Within ML-DFT (r2SCAN), a (103)-oriented tetragonal RaClF surface in No. 129 (from the bulk band edges) is found to have an IP of 6.73 eV. Within ML-DFT (r2SCAN), the (001) surface of CaHoV2O6 in Pc (from the bulk band edges) (remark: 4f levels left out) is found to have an IP of 3.30 eV. Within ML-DFT (r2SCAN), a (010)-oriented orthorhombic aluminum titanate surface in No. 36 (from the bulk band edges) is found to have an IP of 8.50 eV. The (001) surface of Ge2NbO6 in P21/c (from the bulk band edges) was studied in ML-DFT (r2SCAN), where its IP equals 5.73 eV. Within ML-DFT (r2SCAN), a (20-1)-oriented monoclinic Ag2TeO2 surface in No. 11 (from the bulk band edges) is found to have an IP of 5.12 eV. The (0001) surface of NaAlInBSe5 in P63/mcm (from the bulk band edges) was studied in ML-hybrid DFT (HSE06), where its IP equals 5.15 eV. The (10-1) surface of Mg2ZnNiO4 in P2/m (from the bulk band edges) was studied in ML-r²SCAN+U, where its IP equals 5.01 eV. a (10-11)-oriented trigonal NaLaEuF6 surface in No. 143 (from the bulk band edges) was studied in ML-DFT (r2SCAN), where its IP equals 2.88 eV. a (10-10)-oriented hexagonal CaInAsO surface in No. 186 (from the bulk band edges) was studied in ML-hybrid DFT (HSE06), where its IP equals 4.40 eV. a (10-14)-oriented rhombohedral CaMn2I2(PO4)6 surface in No. 148 (from the bulk band edges) was studied in ML-r²SCAN+U, where its IP equals 8.00 eV. Within ML-hybrid DFT (HSE06), the (010) surface of Sc2Se2S in Pnma (from the bulk band edges) is found to have an IP of 5.83 eV. a (10-2)-oriented monoclinic rhenium dioxide trifluoride surface in No. 14 (from the bulk band edges) was studied in ML-hybrid DFT (HSE06), where its IP equals 10.44 eV. Within ML-hybrid DFT (HSE06), a (10-1)-oriented monoclinic NaNbO2F2 surface in No. 14 (from the bulk band edges) is found to have an IP of 9.15 eV. Within ML-DFT (r2SCAN), a (110)-oriented orthorhombic Dy3GaS6 surface in No. 36 (from the bulk band edges) (remark: 4f levels left out) is found to have an IP of 6.10 eV. Within ML-r²SCAN+rVV10, a (001)-oriented monoclinic boron disulfide surface in No. 14 (from the bulk band edges) is found to have an IP of 6.09 eV. Within ML-hybrid DFT (HSE06), a (101) slab of orthorhombic CuAlO(PO4) in No. 62 (from the bulk band edges) is found to have an IP of 8.35 eV. a (010)-oriented monoclinic Ca5P8 surface in No. 12 (from the bulk band edges) was studied in ML-DFT (r2SCAN), where its IP equals 3.84 eV. The (1-10) surface of AuNp(PO4)2 in P-1 (from the bulk band edges) was studied in ML-hybrid DFT (HSE06), where its IP equals 8.04 eV. The (110) surface of KBi2AgS4 in Cmc21 (from the bulk band edges) was studied in ML-DFT (r2SCAN), where its IP equals 4.73 eV. Within ML-hybrid DFT (HSE06), a (001)-oriented tetragonal In2AsN surface in No. 122 (from the bulk band edges) is found to have an IP of 5.05 eV. Within ML-r²SCAN+U, the (100) surface of ScTi2O5 in Pbam (from the bulk band edges) is found to have an IP of 3.81 eV. a (010)-oriented orthorhombic tin selenide surface in No. 58 (from the bulk band edges) was studied in ML-r²SCAN+rVV10, where its IP equals 4.68 eV. a (0001)-oriented rhombohedral Ag3(SiO3)F surface in No. 167 (from the bulk band edges) was studied in ML-hybrid DFT (HSE06), where its IP equals 7.18 eV. Within ML-DFT (r2SCAN), the (010) surface of RuO2 in Pbcn (from the bulk band edges) is found to have an IP of 6.06 eV. a (001)-oriented tetragonal sodium tetraselenophosphate surface in No. 114 (from the bulk band edges) was studied in ML-hybrid DFT (HSE06), where its IP equals 5.83 eV. a (10-10)-oriented hexagonal Si4SnGe3As8 surface in No. 186 (from the bulk band edges) was studied in ML-hybrid DFT (HSE06), where its IP equals 4.90 eV. Within ML-r²SCAN+U, a (11-20)-oriented rhombohedral La2LuYO6 surface in No. 148 (from the bulk band edges) is found to have an IP of 5.49 eV. a (130)-oriented orthorhombic selenium monosulfide surface in No. 36 (from the bulk band edges) was studied in ML-hybrid DFT (HSE06), where its IP equals 5.79 eV. Within ML-DFT (r2SCAN), a (100)-oriented cubic lutetium pyrosilicate surface in No. 227 (from the bulk band edges) is found to have an IP of 6.30 eV. Within ML-hybrid DFT (HSE06), a (100)-oriented orthorhombic SrCaV2O7 surface in No. 62 (from the bulk band edges) is found to have an IP of 8.21 eV. Within ML-DFT (r2SCAN), a (110)-oriented orthorhombic Rb3LuNb2O8 surface in No. 72 (from the bulk band edges) is found to have an IP of 5.89 eV. a (010)-oriented orthorhombic LiCoV4O8 surface in No. 44 (from the bulk band edges) was studied in ML-hybrid DFT (HSE06), where its IP equals 5.44 eV.